According to ML-r2SCAN meta-GGA, Co3 Ga1 Ti2 Y2 Zn16 [Pmmm, no. 47] has a C_abs/V of a small sphere in water (700–1350 nm) of 4.64 μm²/μm³.
At the ML-r2SCAN meta-GGA level, Mg8Zr2Be intermetallic [C2/m, no. 12] shows a C_abs/V of a small sphere in water (700–1350 nm) of 3.97 μm²/μm³.
According to ML-r2SCAN meta-GGA, neptunium manganese tin carbide (NpMnSnC) [P63mc, no. 186] has a C_abs/V of a small sphere in water (700–1350 nm) of 5.05 μm²/μm³.
According to ML-r2SCAN+rVV10, AuGa6Sn2 [P2/m] has a C_abs/V of a small sphere in water (700–1350 nm) of 1.89 μm²/μm³.
At the ML-r2SCAN meta-GGA level, Sr2Ga5Cu3Ni4Pt2 [C2/m] shows a C_abs/V of a small sphere in water (700–1350 nm) of 5.01 μm²/μm³.
At the ML-r2SCAN meta-GGA level, Sr3Rh4 [Immm] shows a C_abs/V of a small sphere in water (700–1350 nm) of 5.34 μm²/μm³.
At the ML-r2SCAN meta-GGA level, Sr2Mg8Al7Hg2 intermetallic [R-3, no. 148] shows a C_abs/V of a small sphere in water (700–1350 nm) of 2.92 μm²/μm³.
According to ML-r2SCAN meta-GGA, IrZnSn intermetallic [Pnma, no. 62] has a C_abs/V of a small sphere in water (700–1350 nm) of 6.88 μm²/μm³.
At the ML-r2SCAN meta-GGA level, Ag4Au3 intermetallic [Immm, no. 71] shows a C_abs/V of a small sphere in water (700–1350 nm) of 0.736 μm²/μm³.
According to ML-r2SCAN meta-GGA, hafnium aluminum germanide (HfAl4Ge2) [I4cm, no. 108] has a C_abs/V of a small sphere in water (700–1350 nm) of 2.95 μm²/μm³.
At the ML-r2SCAN meta-GGA level, HoMg2Co7P3Pd4 [Cmmm] shows a C_abs/V of a small sphere in water (700–1350 nm) of 4.81 μm²/μm³.
At the ML-r2SCAN meta-GGA level, Cl7 Ge4 Pd7 Y2 [P-3m1, no. 164] shows a C_abs/V of a small sphere in water (700–1350 nm) of 5.74 μm²/μm³.
According to ML-r2SCAN meta-GGA, Ba2Pd4AgSb3 [P-4m2] has a C_abs/V of a small sphere in water (700–1350 nm) of 9.0 μm²/μm³.
At the ML-r2SCAN+rVV10 level, Ge3 Pt2 Rh6 Si1 Te12 [P-3m1, no. 164] shows a C_abs/V of a small sphere in water (700–1350 nm) of 4.61 μm²/μm³.
According to ML-r2SCAN meta-GGA, nickel tin germanide (Ni3Sn2Ge) [P21/m, no. 11] has a C_abs/V of a small sphere in water (700–1350 nm) of 5.01 μm²/μm³.
According to ML-r2SCAN meta-GGA, hafnium titanium cobalt silicide (HfTiCo4Si4) [P-6m2, no. 187] has a C_abs/V of a small sphere in water (700–1350 nm) of 4.73 μm²/μm³.
According to ML-r2SCAN meta-GGA, Sc3Au2Ga intermetallic [P4/mmm, no. 123] has a C_abs/V of a small sphere in water (700–1350 nm) of 6.70 μm²/μm³.
At the ML-r2SCAN+rVV10 level, strontium palladium platinum antimonide (Sr2PdPt3Sb4) [P-4m2, no. 115] shows a C_abs/V of a small sphere in water (700–1350 nm) of 7.07 μm²/μm³.
At the ML-r2SCAN meta-GGA level, strontium zinc carbide (Sr4Zn4C) [I4/mmm, no. 139] shows a C_abs/V of a small sphere in water (700–1350 nm) of 9.9 μm²/μm³.
At the ML-r2SCAN meta-GGA level, NiTiPt6 intermetallic [I4/mmm, no. 139] shows a C_abs/V of a small sphere in water (700–1350 nm) of 2.99 μm²/μm³.
At the ML-r2SCAN meta-GGA level, Pt3Ir4Ga4 intermetallic [Immm, no. 71] shows a C_abs/V of a small sphere in water (700–1350 nm) of 4.24 μm²/μm³.
According to ML-r2SCAN meta-GGA, CrV5Bi2 [P-4m2] has a C_abs/V of a small sphere in water (700–1350 nm) of 3.18 μm²/μm³.
At the ML-r2SCAN meta-GGA level, Mn1 Si2 Sr6 [P-31m, no. 162] shows a C_abs/V of a small sphere in water (700–1350 nm) of 7.63 μm²/μm³.
According to ML-r2SCAN meta-GGA, Ta2Al4Cd2Ga3Ir4 [I4/m] has a C_abs/V of a small sphere in water (700–1350 nm) of 4.83 μm²/μm³.